Machine-learning estimates, not calculations

[ML-r²SCAN+rVV10] Co(0001) bonded to Si-terminated CoSi(111) (remark: this method has passed no lab check, and failed one on pairs that react): work of separation = 3.93 J/m²
[ML-r²SCAN+rVV10] RuAl(110) bonded to Y2Si2O7(110) (remark: this method failed a lab check: a work of adhesion's change between two substrates): work of separation = 1.15 J/m²
[ML-r²SCAN+rVV10] cubic BaSe(100)/orthorhombic Sr2Sn(100): work of separation = 0.61 J/m²
[ML-r²SCAN+rVV10] P-31m CdAs2O6(10-10) on I-42d SiO2(001): work of separation = 2.82 J/m²
[ML-r²SCAN+rVV10] tetragonal Ni2B(101)/body-centered cubic Ta(100): work of separation = 5.33 J/m²
[ML-r²SCAN+rVV10] hexagonal GaN(10-10)/tetragonal K2PtCl4(001): work of separation = 0.33 J/m²
[ML-r²SCAN+rVV10] Cu3Au-type NbIr3(110)/orthorhombic CsS(011) (remark: this method failed a lab check: work of separation): work of separation = 1.56 J/m²
[ML-r²SCAN+rVV10] Zn(0001) on WSi-ended W5Si3(110) (W5Si3 structure) (remark: this method has passed no lab check, and failed one on pairs that react): work of separation = 3.1 J/m²
[ML-r²SCAN+rVV10] Im-3m W(110) on F-43m BN(111)A (remark: this method failed a lab check: work of separation): work of separation = 4.25 J/m²
[ML-r²SCAN+rVV10] Fd-3m LaNi2(111) on P-3m1 MgBr2(0001) (remark: this method failed a lab check: work of separation): work of separation = 0.38 J/m²
[ML-r²SCAN+rVV10] P6422 TaSi2(10-11) on Fm-3m SrTe(100) (remark: this method failed a lab check: work of separation): work of separation = 0.62 J/m²
[ML-r²SCAN+rVV10] FeSi-type PdGa(110)/cubic AlP(110) (remark: this method failed a lab check: work of separation): work of separation = 1.58 J/m²